Estimates from a network trained on simulations for materials that may not exist:

| compound | symmetry | case | method | remark | result |
|---|---|---|---|---|---|
| Br4 Cs2 Hg1 | #11 | - | ML-r²SCAN+rVV10 | - | estimated volume deformation potential of the minimum direct band gap 1.47 eV |
| In1 Mo1 | #194 | - | ML-DFT (r2SCAN) | - | smallest principal value of unscreened ħω_p 3.22 eV |
| Bi2GeO5 | Cmc21 | F on O's site, in the growth that favours it most | ML-r²SCAN with HSE06 band edges | further charges may be stable | E_form at the VBM (q = -1) 4.23 eV |
| Ga1 Sc3 Te6 | #36 | Zn at the Sc position (ZnSc), under the most favorable growth conditions for the defect | ML-r²SCAN+rVV10 with HSE06 band edges | further charges may be stable | E_form at the VBM (q = +1) 1.12 eV |